Values estimated by a neural network (not first-principles results):

When the Hg0.375Cd0.125Mg0.5Te/Hg0.25Zn0.25Cd0.5Te interface on Hg0.4375Cd0.5625Te(001) is calculated with ML-HSE06+SOC (remark: this method failed a lab check), the conduction band discontinuity ΔE_c (positive if higher in Hg0.25Zn0.25Cd0.5Te) is -0.20 eV.

We ran ML-HSE06+SOC on the AlGaAs (50% Al)/AlGaAs (37.5% Al) interface on GaAs0.875Sb0.125(001) (remark: this method failed a lab check) and found that its conduction band discontinuity ΔE_c (positive if higher in Al0.375Ga0.625As) is -0.10 eV.

When the Al0.25Ga0.75As0.75P0.25/In0.125Ga0.875As0.4375P0.5625 interface on GaAs(110) is calculated with ML-HSE06+SOC (remark: this method failed a lab check), the conduction band discontinuity ΔE_c (positive if higher in In0.125Ga0.875As0.4375P0.5625) is -0.16 eV.

We ran ML-HSE06+SOC on the ZnCdSe (18.75% Zn)/InAlAs (25% In) interface on InP(110) (remark: this method failed a lab check) and found that its conduction band discontinuity ΔE_c (positive if higher in In0.25Al0.75As) is 0.82 eV.

When the GaAsSb (68.75% Sb)/MgSeTe (6.25% Te) interface on GaSb(001) is calculated with ML-HSE06+SOC (remark: this method failed a lab check), the conduction band discontinuity ΔE_c (positive if higher in MgSe0.9375Te0.0625) is 0.67 eV.

When Cd0.375Mg0.625Te/CdSe0.0625Te0.9375 on GaSb(110) is calculated with ML-HSE06+SOC (remark: this method failed a lab check), the conduction band discontinuity ΔE_c (positive if higher in CdSe0.0625Te0.9375) is -0.56 eV.

When the InP/Al0.3125Ga0.6875As0.375Sb0.625 interface on AlAs(001) is calculated with ML-HSE06+SOC (remark: this method failed a lab check), the conduction band discontinuity ΔE_c (positive if higher in Al0.3125Ga0.6875As0.375Sb0.625) is 0.47 eV.

We ran ML-HSE06+SOC on the GeSn (9.375% Sn)/Si0.46875Ge0.5Sn0.03125 interface on Si0.6875Ge0.3125(001) (remark: this method failed a lab check) and found that its conduction band discontinuity ΔE_c (positive if higher in Si0.46875Ge0.5Sn0.03125) is -0.13 eV.

We ran ML-HSE06+SOC on GaAs0.375Sb0.625/Hg0.25Mg0.75S0.3125Se0.6875 on InP(001) (remark: this method failed a lab check) and found that its conduction band discontinuity ΔE_c (positive if higher in Hg0.25Mg0.75S0.3125Se0.6875) is -0.18 eV.

We ran ML-HSE06+SOC on Hg0.6875Cd0.3125Te/MgTe on MgSe0.3125Te0.6875(001) (remark: this method failed a lab check) and found that its conduction band discontinuity ΔE_c (positive if higher in MgTe) is 1.72 eV.

We ran ML-HSE06+SOC on the In0.125Al0.875As0.75P0.25/HgZnS (31.25% Hg) interface on MgS0.5Se0.5(110) (remark: this method failed a lab check) and found that its conduction band discontinuity ΔE_c (positive if higher in Hg0.3125Zn0.6875S) is -0.87 eV.

We ran ML-HSE06+SOC on AlP0.9375Sb0.0625/AlAs on GaAs0.625Sb0.375(001) (remark: this method failed a lab check) and found that its conduction band discontinuity ΔE_c (positive if higher in AlAs) is 0.40 eV.